ML estimates for real and hypothetical materials

[ML-r²SCAN] PmTa7O19 (No. 188), temperature: 300: isotopically pure average lattice thermal conductivity at 300 K (r2SCAN, BTE) = 2.04 W m⁻¹ K⁻¹
[ML-r²SCAN] cesium chlorate (CsClO3) (No. 160), T = 300 K: κ_lat without phonon-isotope scattering = 1.19 W m⁻¹ K⁻¹
[ML-r²SCAN] LaMgScReN5 (C2/m), at 300 K: κ_lat without phonon-isotope scattering = 4.6 W m⁻¹ K⁻¹
[ML-r²SCAN] K8Y8SiGe7O32 (Pnma), at 300 K: κ_lat without phonon-isotope scattering = 1.78 W m⁻¹ K⁻¹
[ML-r²SCAN] KAlTe2 (No. 122): isotopically pure average lattice thermal conductivity at 300 K (r2SCAN, BTE) = 0.61 W m⁻¹ K⁻¹
[ML-r²SCAN] Pr2Zn2GeO7 (No. 113), T = 300 K: κ_lat without phonon-isotope scattering = 3.7 W m⁻¹ K⁻¹
[ML-r²SCAN] TbBi2O4Br (No. 13), temperature: 300: isotopically pure average lattice thermal conductivity at 300 K (r2SCAN, BTE) = 5.0 W m⁻¹ K⁻¹
[ML-r2SCAN+rVV10] barium triselenide (BaSe3) (No. 113): isotopically pure average lattice thermal conductivity at 300 K (r2SCAN, BTE) = 1.30 W m⁻¹ K⁻¹
[ML-r²SCAN] AgScSe2 (No. 186), temperature: 300: isotopically pure average lattice thermal conductivity at 300 K (r2SCAN, BTE) = 1.01 W m⁻¹ K⁻¹
[ML-r2SCAN+rVV10] Cu2Ta4O11 (No. 15), T = 300 K: κ_lat without phonon-isotope scattering = 1.63 W m⁻¹ K⁻¹
[ML-r²SCAN] C3H4LiN7O (No. 2): isotopically pure average lattice thermal conductivity at 300 K (r2SCAN, BTE) = 2.85 W m⁻¹ K⁻¹
[ML-r2SCAN+rVV10] K2AgAs (No. 63), T = 300 K: κ_lat without phonon-isotope scattering = 1.43 W m⁻¹ K⁻¹